Estimates for ideal, clean interfaces

Fm-3m Pb(111) on P6/mmm TaB2(10-11) / estimated r²SCAN+rVV10 / ideal work of separation (W_sep): 1.4 J/m^2
P6₃/mmc Zr (0001)/Fm3̄m NbC (100) junction / estimated r²SCAN+rVV10 / ideal work of separation (W_sep): 3.5 J/m^2
P3̄m1 HfS₂ (0001)/P6₃mc AlN (0001)A junction / estimated r²SCAN+rVV10 / ideal work of separation (W_sep): 1.25 J/m^2
I4/mcm TiSb2(112) on I4/mcm W5Si3(101) / estimated r²SCAN+rVV10 / ideal work of separation (W_sep): 2.54 J/m^2
Pm3̄m LuMg (100)/R3̄m RbTbS₂ (101̄4) junction / estimated r²SCAN+rVV10 (remark: this method failed a lab check: work of separation) / ideal work of separation (W_sep): 1.35 J/m^2
I-42m Cu2WS4(001) on Pca21 ZrO2(110) / estimated r²SCAN+rVV10 / ideal work of separation (W_sep): 0.5 J/m^2
Fm3̄m Pd (100)/I4/mcm W₂B (101) junction / estimated r²SCAN+rVV10 / ideal work of separation (W_sep): 5.15 J/m^2
Pm3̄m HoMg (100)/P6₃/mcm Zr₅Si₃ (101̄0) junction / estimated r²SCAN+rVV10 / ideal work of separation (W_sep): 2.8 J/m^2